formula & space group & case & functional & remark & result \\
\hline
1L-GeSe/Ru(11-20) interface & - & - & ML-r2SCAN+rVV10 & - & unrelaxed work of separation 5.0 J/m² \\
Al$_{4}$B$_{12}$TiV(103) surface & P-42m & - & ML-r²SCAN & - & surface energy 2.1 J/m² \\
AlN$_{2}$Sb & Pmc2$_{1}$ & H interstitial defect (H$_{i}$) & an ML model of the study of a defect (r2SCAN, against HSE06's band edges) & further charges may be stable & defect's formation energy in mid-gap, under the growth that favours it 0.8 eV \\
SrGa2As2 & P63/mmc & (10-10) surface & an ML model of the study of adsorption in HSE06+D4 (starting from r2SCAN+rVV10's structures) & - & adsorption energy of S by HSE06+D4 -0.9 eV \\